ML-HSEsol gives orthorhombic Sr2CaAs2 (Cmc2_1, no. 36) a volume of 31.0 Å³ per atom. ML-PBEsol gives AgTa2Te4 (P21/m) a volume of 25.3 Å³ per atom.